amorphous Ge22Si7S45Se26 by ML-r2SCAN+D3 (remark: a learned potential made the glass) -> estimated gap without tail states 2.2 eV
amorphous Si57Ba43 oxynitride with 40% N by ML-r2SCAN meta-GGA (remark: a learned potential made the glass) -> estimated Eg including tail states 2.7 eV